Estimated by a model fitted to DFT

{"formula": "AgCl(100) [Fm-3m]/Co3O4(100) [Fd-3m] interface", "xc": "ML-predicted r2SCAN+rVV10", "work of separation [J/m²]": 1.29}
{"formula": "TaAs2(20-1) [C2/m]/VB2(10-11) [P6/mmm] interface", "xc": "ML-predicted r2SCAN+rVV10", "work of separation [J/m²]": 2.17}
{"formula": "TaSb2(001) [C2/m]/ZnTe(110) [F-43m] interface", "xc": "ML-predicted r2SCAN+rVV10", "remark": "this method failed a lab check: work of separation", "work of separation [J/m²]": 1.22}
{"formula": "Fm-3m Cu(111) on Fm-3m Li2Te(111)", "xc": "ML-predicted r2SCAN+rVV10", "remark": "this method failed a lab check: work of separation", "work of separation [J/m²]": 0.8}
{"formula": "Pm-3m ThRh3(111) on I41/amd Mo2N(001)", "xc": "ML-predicted r2SCAN+rVV10", "work of separation [J/m²]": 3.4}
{"formula": "Fd-3m PrPt2(110) on P-3m1 Ta2C(0001)", "xc": "ML-predicted r2SCAN+rVV10", "work of separation [J/m²]": 4.27}
{"formula": "CdGeAs2(100) [I-42d]/ZnSnAs2(100) [I-42d] interface", "xc": "ML-predicted r2SCAN+rVV10", "work of separation [J/m²]": 0.95}
{"formula": "Co2MnGa(100) [Fm-3m]/Sc2C(0001) [P-3m1] interface", "xc": "ML-predicted r2SCAN+rVV10", "work of separation [J/m²]": 3.81}
{"formula": "Hf5Al3N(10-10) [P6_3/mcm]/ScAl3(100) [Pm-3m] interface", "xc": "ML-predicted r2SCAN+rVV10", "work of separation [J/m²]": 2.82}
{"formula": "Ir(100) [Fm-3m]/KI(110) [Fm-3m] interface", "xc": "ML-predicted r2SCAN+rVV10", "remark": "this method failed a lab check: work of separation", "work of separation [J/m²]": 0.78}
{"formula": "ThNi2(10-11) [P6/mmm]/Ni5Ge3(110) [C2] interface", "xc": "ML-predicted r2SCAN+rVV10", "work of separation [J/m²]": 3.16}
{"formula": "I4/mcm Cr5B3(001) on I41md NbAs(001)", "xc": "ML-predicted r2SCAN+rVV10", "work of separation [J/m²]": 5.21}